Estimates from a network trained on simulations for possibly hypothetical materials (not simulated directly)

[ML-r2SCAN+rVV10] amorphous B-Mg-O-N (cation ratio B:Mg = 55:45, N/(N+O) = 0.63) (remark: a learned potential made the glass): per-atom formation energy = -1.66 eV per atom
[ML-DFT-r2SCAN] amorphous Fe70N20La10 (remark: a learned potential made the glass): per-atom formation energy = -0.12 eV per atom
[ML-r2SCAN+rVV10] amorphous W–As–Te–Se (7 at.% W, 8 at.% As, 46 at.% Te and 39 at.% Se) (remark: a learned potential made the glass): per-atom formation energy = 0.02 eV per atom
[ML-r2SCAN+rVV10] amorphous BWSrSiOx (B:W:Sr:Si = 35:30:23:12) (remark: a learned potential made the glass): per-atom formation energy = -2.65 eV per atom
[ML-r2SCAN+rVV10] amorphous Si59Hf41 oxynitride with 48% N (remark: a learned potential made the glass): per-atom formation energy = -2.27 eV per atom
[ML-r2SCAN+rVV10] amorphous In49P27Zn18Hf6 oxide (remark: a learned potential made the glass): per-atom formation energy = -2.19 eV per atom
[ML-r2SCAN+rVV10] amorphous Si23Ag14Ga3S60 (remark: a learned potential made the glass): per-atom formation energy = -0.48 eV per atom
[ML-r2SCAN+rVV10] amorphous HfTiYOx (Hf:Ti:Y = 69:18:13) (remark: a learned potential made the glass): per-atom formation energy = -3.70 eV per atom